Values estimated by a neural network for real and hypothetical materials

cubic GaP(110) deposited on orthorhombic FeP2(010); ML-r2SCAN+rVV10 (remark: this method failed a lab check); work of separation 1.26 J/m²
Ca2ZnWN4 (space group Pmn21), interstitial N; ML-r2SCAN with HSE06 band edges (remark: further charges may be stable); transition level above valence band (0/-1) 1.98 eV
Lu6Ti4O17 (space group P2/c), Ti and Lu on each other's sites, charge: 0; ML-r2SCAN meta-GGA; energy to exchange two nearby atoms 1.30 eV
Sr2ZnO3 (space group Pnma), Ge replacing O (Ge_O); ML-r2SCAN with HSE06 band edges (remark: further charges may be stable); transition level above valence band (0/-1) 2.98 eV
TlBi2(0001) surface (space group P-3m1); ML-r2SCAN meta-GGA; surface energy 0.24 J/m2
P22H28CuN2O10 (space group P-1); ML-r2SCAN+rVV10; mean electron mass 23.5 m_e
glassy La0.56B0.44O1.5; ML-r2SCAN meta-GGA (remark: a learned potential made the glass); static dielectric constant 16.7
glassy As26Ge16S23Se35; ML-r2SCAN+rVV10 (remark: a learned potential made the glass); Young's modulus 15.9 GPa
Y6Zn23C (space group P-1); ML-r2SCAN meta-GGA; bulk modulus 87 GPa
MgPt4In3 (space group I4/mmm); ML-r2SCAN meta-GGA; estimated band gap 0.00 eV
Rh4ZnIn3 (space group P4/mmm); ML-r2SCAN meta-GGA; bulk modulus 178 GPa
NaScSi (space group P4/mbm); ML-r2SCAN meta-GGA; phonon-limited resistivity at 300 K 86 μΩ cm
La3InSiTe7(10-11) surface (space group P6_3); ML-r2SCAN meta-GGA; ionization energy 4.75 eV
LaS3 in bilayer form; ML-r2SCAN+rVV10 (remark: this method failed a lab check); work of separation 0.303 J/m²
Hf3As2TiO9 (space group P-31m); ML-HSE06 hybrid DFT; estimated band gap 0.24 eV
BaGa2O(LuO3)2(10-10) surface (space group R32), from the bulk band edges; ML-r2SCAN meta-GGA; ionization energy 6.20 eV
Cs3PtO4(213) surface (space group I4/mmm), from the bulk band edges; ML-HSE06 hybrid DFT; ionization energy 3.93 eV
cubic LaTe(100) deposited on hexagonal Ta2AlC(0001); ML-r2SCAN+rVV10 (remark: this method failed a lab check); work of separation 2.17 J/m²
glassy As14Ga26Se37Si23; an ML model of a learned potential; density 4.20 g/cm³
Ge4CuO5 (space group R3m); ML-r2SCAN+U; bulk modulus 31.3 GPa
junction between InSb0.5As0.5 and In0.25Al0.25Ga0.5Sb on a (001) In0.625Ga0.375Sb substrate; ML-HSE06 + SOC (remark: this method failed a lab check); hole barrier from the first layer into the second -0.18 eV
Co3ZrO5 (space group P63mc), (10-10) surface; ML-r2SCAN meta-GGA; ionization energy 4.52 eV
ThSiTe (space group I4/mmm), Si and Te on each other's sites, charge: 0; ML-r2SCAN meta-GGA; energy to exchange two nearby atoms 1.99 eV
glassy Sc0.67Si0.33O1.665; ML-r2SCAN meta-GGA (remark: a learned potential made the glass); formation energy -3.39 eV/atom